Output of a DFT surrogate:

[ML-DFT-r2SCAN] Lu2Ru [I4/mcm, #140], neutral Ru monovacancy, under ruthenium-rich conditions: ΔEf = 1.75 eV
[ML-DFT-r2SCAN] Ag2Cd7S8 [P-4m2, #115], neutral S monovacancy, under sulfur-rich conditions: ΔEf = 2.26 eV
[ML-r2SCAN+rVV10] P2Cl4 [P21/c], neutral Cl vacancy, Cl-rich: ΔEf = 2.11 eV
[ML-DFT-r2SCAN] GdHf2N2 [R-3m, #166], neutral N monovacancy, under nitrogen-rich conditions: ΔEf = 4.33 eV
[ML-r2SCAN+rVV10] C14H28Co3N6O20P4 [P-1, #2], neutral H monovacancy, under hydrogen-rich conditions: ΔEf = 1.61 eV
[ML-DFT-r2SCAN] LaMg2Cu9 [P63/mmc, #194], neutral La monovacancy, under lanthanum-rich conditions: ΔEf = 2.83 eV
[ML-DFT-r2SCAN] FeAuSe2 [Pna21, #33], neutral Fe monovacancy, under iron-rich conditions: ΔEf = 1.79 eV
[ML-DFT-r2SCAN] H2As3Br [C2/c, #15], neutral Br monovacancy, under bromine-rich conditions: ΔEf = 2.13 eV
[ML-DFT-r2SCAN] Sm4Mg3Rh2 [P2/m, #10], neutral Sm monovacancy, under samarium-rich conditions: ΔEf = 2.36 eV
[ML-DFT-r2SCAN] Ni2RhAl [Fm-3m, #225], neutral Al monovacancy, under aluminum-rich conditions: ΔEf = 3.52 eV
[ML-DFT-r2SCAN] BiGaO4 [Cmmm, #65], neutral Bi monovacancy, under bismuth-rich conditions: ΔEf = 8.87 eV
[ML-DFT-r2SCAN] Ti3Sc3N [Cmcm, #63], neutral N monovacancy, under nitrogen-rich conditions: ΔEf = 4.54 eV
[ML-DFT-r2SCAN] ErIrGe [Pnma, #62], neutral Er monovacancy, under erbium-rich conditions: ΔEf = 3.87 eV
[ML-DFT-r2SCAN] B20 PdAl, neutral Pd monovacancy, under palladium-rich conditions: ΔEf = 2.41 eV
[ML-r2SCAN+rVV10] MgCr2O6 [C2/m, #12], neutral O monovacancy, under oxygen-rich conditions: ΔEf = 2.47 eV
[ML-DFT-r2SCAN] Ca2TbY2GaCo2 [Cmcm, #63], neutral Ca monovacancy, under calcium-rich conditions: ΔEf = 1.35 eV
[ML-r2SCAN+U] Fe2P2S7 [P-1, #2], neutral S monovacancy, under sulfur-rich conditions: ΔEf = 1.17 eV
[ML-DFT-r2SCAN] Cu2MnGeS4 [I-42m], neutral Ge vacancy, Ge-rich: ΔEf = 3.16 eV
[ML-DFT-r2SCAN] ThCo4C4 [I4/m, #87], neutral C monovacancy, under carbon-rich conditions: ΔEf = 0.84 eV
[ML-r2SCAN+rVV10] ZnCdOS [R3m, #160], neutral O monovacancy, under oxygen-rich conditions: ΔEf = 3.12 eV
[ML-DFT-r2SCAN] MgFeW2N4 [P-3m1], neutral N vacancy, N-rich: ΔEf = 2.11 eV
[ML-DFT-r2SCAN] Y2TaMnSi2 [P-4m2, #115], neutral Si monovacancy, under silicon-rich conditions: ΔEf = 3.78 eV
[ML-DFT-r2SCAN] CeTiInN [P63mc], neutral N vacancy, N-rich: ΔEf = 4.58 eV
[ML-r2SCAN+U] BiTaO5 [Cc, #9], neutral Bi monovacancy, under bismuth-rich conditions: ΔEf = 7.29 eV